Machine-learning estimates, not calculations

According to ML-predicted r2SCAN+rVV10, tetragonal NbTe$_{4}$(100) covered by bcc V(100) has a work of interfacial separation of 2.6 J/m2. At the ML-predicted r2SCAN+rVV10 level, Pm-3n Nb3Sn(110) on Fm-3m DyH2(110) shows a work of interfacial separation of 2.4 J/m2. According to ML-predicted r2SCAN+rVV10, cubic TiC(100) covered by cubic BaNbO$_{3}$(100) has a work of interfacial separation of 1.9 J/m2. At the ML-predicted r2SCAN+rVV10 level, tetragonal WSi$_{2}$(110) covered by trigonal Ti$_{3}$O(0001) shows a work of interfacial separation of 4.9 J/m2.